Surrogate-model predictions

| Formula | Symmetry | System | Theory | Remark | Result |
|---|---|---|---|---|---|
| ZB GaAs | - | Br on As's site next to interstitial Fe | estimated DFT-HSE06 | - | pairing energy (energy released on pairing) for Br_As^{••} + Fe_i^{×} ⇌ (Br_As–Fe_i)^{••} 0.15 eV |
| β-gallium oxide | C2/m, No. 12 | Cr_i–V_O | ML-predicted DFT-HSE06 | - | pairing energy (energy released on pairing) for V_O^{×} + Cr_i^{••} ⇌ (V_O–Cr_i)^{••} 0.59 eV |
| monoclinic zirconia | - | Mg_Zr–Li_Zr | estimated DFT-HSE06 | shallow levels aren't counted | transition level (1-/3-) above Ev 1.73 eV |
| wurtzite AlN | P63mc | Li on Al's site next to a vacancy of Al | estimated DFT-HSE06 | shallow levels aren't counted | double acceptor level (1-/2-) above Ev 2.27 eV |
| θ-alumina | C2/m, No. 12 | S_O–Li_Al | ML-DFT-HSE06 | - | pairing energy (energy released on pairing) for Li_Al^{•} + S_O^{••} ⇌ (Li_Al–S_O)^{•••} 5.34 eV |
| cubic gallium phosphide | - | H_i–K_Ga | ML-estimated DFT-HSE06 | shallow levels aren't counted | acceptor level (0/1-) above Ev 0.49 eV |
| CuAu-I ordered As2GaIn | - | V_Ga–Mo_In, ordered alloy | ML-predicted DFT-HSE06 | - | pairing energy (energy released on pairing) for Mo_In^{•} + V_Ga′′′ ⇌ (Mo_In–V_Ga)′′ 0.8 eV |
| zinc-blende ZnS | - | Ru interstitial migration, neutral | ML-DFT-HSE06 | - | migration barrier 1.04 eV |
| rutile germanium dioxide | - | Pd interstitial migration, neutral | estimated DFT-r2SCAN | - | migration barrier 0.37 eV |
| α-quartz silica | P3221, No. 154 | P_Si–Ga_O | ML-DFT-HSE06 | shallow levels aren't counted | transition level (4+/3+) above Ev 0.77 eV |
| diamond-cubic carbon | - | vacancy-assisted diffusion of substitutional Ru on C sites, +2 charge state | ML-estimated DFT-HSE06 | - | migration barrier 8.56 eV |
| monoclinic hafnium oxide | - | Co interstitial migration, +1 charge state | estimated DFT-r2SCAN | - | migration barrier 2.82 eV |
| 3C-silicon carbide | - | vacancy-assisted diffusion of substitutional Li on Si sites, -2 charge state | ML-predicted DFT-r2SCAN | - | migration barrier 3.77 eV |
| 2H-tungsten diselenide | - | Sr_W–P_Se | ML-predicted DFT-HSE06 | - | pairing energy (energy released on pairing) for P_Se′ + Sr_W′ ⇌ (P_Se–Sr_W)′′ -0.12 eV |
| cubic BAs | - | complex of a chlorine interstitial defect and a substitutional copper impurity at the boron site | ML-estimated DFT-HSE06 | shallow levels aren't counted | double acceptor level (1-/2-) above Ev 1.81 eV |
| bixbyite scandium oxide | - | vacancy-assisted diffusion of substitutional S on O sites, neutral | ML-DFT-r2SCAN | - | migration barrier 3.61 eV |
| HfZrO4 | Pc | Au migration by the interstitial mechanism, ordered ferroelectric, charge +1 | ML-predicted DFT-r2SCAN | - | migration barrier 1.29 eV |
| cubic cadmium telluride | - | O_Te–Ga_Cd | ML-predicted DFT-HSE06 | - | pairing energy (energy released on pairing) for Ga_Cd^{•} + O_Te^{×} + 2 e⁻ ⇌ (Ga_Cd–O_Te)′ 0.07 eV |
| InGaZnO4 (IGZO) | P2/m, No. 10 | complex of vanadium at an interstitial site and a vacancy on the Zn sublattice, ordered alloy | surrogate DFT-HSE06 | - | pairing energy (energy released on pairing) for V_Zn′ + vanadium_i^{•••} ⇌ (V_Zn–vanadium_i)^{••} 3.71 eV |
| silicon-I | - | Pt_Si–Ge_Si | ML-predicted DFT-HSE06 | shallow levels aren't counted | acceptor level (0/1-) above Ev 0.93 eV |
| rutile (titanium dioxide) | - | Cu_i–Cu_i | ML-predicted DFT-HSE06 | shallow levels aren't counted | transition level (5+/4+) above Ev 0.16 eV |
| wurtzite gallium nitride | - | Na_i–Ti_Ga | ML-predicted DFT-HSE06 | - | pairing energy (energy released on pairing) for Ti_Ga^{•} + Na_i^{•} ⇌ (Ti_Ga–Na_i)^{••} -0.36 eV |
| zincite (zinc oxide) | - | Mn_i–N_O | ML-DFT-HSE06 | shallow levels aren't counted | triple donor level (3+/2+) above Ev 0.68 eV |
| A-lanthanum oxide | - | V_O–Ga_La | ML-predicted DFT-HSE06 | - | pairing energy (energy released on pairing) for EF = Ev + Eg/2 0.61 eV |
| antiferrodistortive strontium titanate | - | Li_i–P_O | estimated DFT-HSE06 | - | pairing energy (energy released on pairing) for P_O^{•••} + Li_i^{•} ⇌ (P_O–Li_i)^{••••} 0.02 eV |
| zinc-blende GeSi | - | Pd_Ge–As_Si, ordered alloy | ML-predicted DFT-HSE06 | shallow levels aren't counted | acceptor level (0/1-) above Ev 0.65 eV |
| bulk 2H-molybdenum disulfide | - | Pt interstitial migration, +2 charge state | surrogate DFT-HSE06 | - | migration barrier 1.17 eV |
| BN | F-43m | Ge on B's site next to a vacancy of N | ML-estimated DFT-HSE06 | shallow levels aren't counted | double donor level (2+/1+) above Ev 2.57 eV |
| cubic yttrium oxide | - | Ni_i–N_O | ML-DFT-HSE06 | shallow levels aren't counted | triple donor level (3+/2+) above Ev 1.18 eV |
| MgO (magnesium oxide) | Fm-3m, No. 225 | V_Mg–Cl_O | ML-predicted DFT-HSE06 | - | pairing energy (energy released on pairing) for Cl_O^{•} + V_Mg′′ ⇌ (Cl_O–V_Mg)′ 2.06 eV |
| zinc-blende indium phosphide | F-43m, No. 216 | Ni_i–S_P | ML-DFT-HSE06 | - | pairing energy (energy released on pairing) for neutral defects 0.04 eV |
| diamond-cubic germanium | Fd-3m, No. 227 | Cr_i–Bi_Ge | ML-estimated DFT-HSE06 | - | pairing energy (energy released on pairing) for Bi_Ge^{•} + Cr_i^{•} ⇌ (Bi_Ge–Cr_i)^{••} -0.15 eV |